Surrogate-model predictions

[estimated hybrid DFT (HSE06)] gallium(III) nitride (GaN), Re-Sc pair (Re_Ga–Sc_Ga) (remark: shallow levels aren't counted): transition level above valence band (+3/+2) = 0.63 eV
[ML-estimated hybrid DFT (HSE06)] rutile germania, vacancy-vacancy pair (V_Ge–V_Ge) (remark: shallow levels aren't counted): transition level above valence band (-2/-3) = 2.09 eV